These notes report only estimates from a machine-learned model of what the named methods would give, not calculations or measurements. Some random noise has been added.

With surrogate r2SCAN, the relaxed work of separation (cost per unit area of detaching the film, with the impurity on the more favourable face) for an overlayer of Bi(0001) on Ti-ended aluminium diboride-type TiB2(0001) with 12.6 atoms/nm² of C at the buried interface (remark: not checked against measurements) is 0.3 J/m2.
The surrogate r2SCAN+rVV10 value of the work of separation (relaxed, with the impurity staying on whichever surface gives the lower energy) for the Tl(0001)-on-Al-ended AlB2(0001) (aluminium diboride structure) interface carrying 4.3 F atoms per square nanometre (remark: this method has passed no lab check, and failed one on pairs that react) is 0.8 J/m2.
Surrogate HSE06 puts the interstitial detachment energy (cost of moving the added interstitial far from the cluster, all species neutral) for the defect in Si (Fd-3m) made by adding the W interstitial to a dopant-vacancy complex of composition C3V at 3.3 eV.
Surrogate r2SCAN | Tl(0001) in contact with delafossite-type PtCoO2(11-20) across an interface containing C impurities at 1.0e15 cm⁻² (remark: not checked against measurements) | relaxed film-substrate work of separation | about 0.1 J/m²
The predicted relaxed separation work for a layer of RuAl(110) on a substrate of Y-ended aluminium diboride-type YB2(11-21) with S at a dose of 5.6e14 cm^-2 sandwiched between them (remark: not checked against measurements), using surrogate r2SCAN, is 1.22 J/m2.
In this work, the interface segregation energy (referenced to the dopant inside the semiconductor, negative if the best interface site attracts it) for the W interstitial placed at the PdGa5-on-Si(110) interface (remark: an idealized interface) at the surrogate r2SCAN level is -1.68 eV.
The surrogate HSE06 result for the pairwise binding energy of substitutional Re on the Ge site and substitutional In on the Ge site in adjacent positions in the SiGe (F-43m) lattice (remark: all defects neutral) is 0.5 eV.
For the Ir(111)/Ta2O5(111) (B-type pentoxide structure) boundary decorated with 0.62 ML of N (remark: this method failed a lab check: a work of adhesion's change between two substrates), the relaxed separation energy per unit area at the surrogate r2SCAN+rVV10 level of theory is 0.9 J/m2.
For the Cr(110)/NiGe(210) (MnP structure) boundary decorated with 0.81 ML of Cl (remark: not checked against measurements), surrogate r2SCAN gives the work of separation as about 0.7 J/m².
For one Mn atom in an interstitial position located at the Si(110)/AuSn (relaxed from COD 1510301) boundary (remark: an idealized interface), the segregation energy (best interface site versus semiconductor bulk, negative values favour pile-up) expected from surrogate r2SCAN is -1.6 eV.
For a single Zr interstitial placed at the amorphous ScTaO4-on-SiGe(001) interface (remark: an idealized interface; a learned potential made the glass), surrogate r2SCAN gives the segregation energy as about -5.12 eV.
Using surrogate HSE06, we find that the binding energy (energy released when two neutral defects form a neutral pair) for a defect pair in monolayer MoTe2 with substitutional Bi on the Mo site next to a single Li adatom is about 1.7 eV.
With exchange and correlation described by surrogate HSE06, the total neutral-cluster binding energy for the vacancy-dopant cluster As2Sn2V in silicon is 5.49 eV.
In the case of the 1NN complex of the Cr interstitial with the Ga-on-Mg substitution in MgO (Fm-3m), the association energy (energy released on pairing, with all species neutral) from surrogate HSE06 is 3.0 eV.
Note that the surrogate r2SCAN interfacial work of separation (both surfaces relaxed, impurity retained by the one that binds it more strongly) for Ga(010) deposited over Ti at a coverage of 1.88 ML on MgF2(110) (rutile structure) (remark: not checked against measurements) is 0.48 J/m2.
Surrogate HSE06 puts the pair binding strength (energy by which the neutral pair lies below its separate neutral constituents) for a defect pair in germanium with an interstitial Cu atom next to a single vacancy at 2.93 eV.
For the interface segregation energy of a single Zn interstitial at the interface of Ge(001) with an overlayer of RhSi (FeSi type) (remark: an idealized interface), surrogate r2SCAN yields -1.93 eV.
